# Output of a DFT surrogate for known or invented materials

Calculations on NaGaPo2 (I4/mcm) with ML-r2SCAN shifted to the HSE06 gap+SOC yield a birefringence at 589 nm of 0.57.
Calculations on AsPb3AuSe8 (Cm) with ML-r2SCAN+rVV10 shifted to the HSE06 gap yield a maximum theoretical PV efficiency for a 0.5-micrometer-thick absorber (direct absorption only) of 16.9 %.
With ML-r2SCAN shifted to the HSE06 gap, we obtain for NaGaSi2O6 (P-4m2) an Abbe number of 74.
Calculations on HoPdAs (P6/m) with ML-DFT (r2SCAN) yield a TD of 268 K.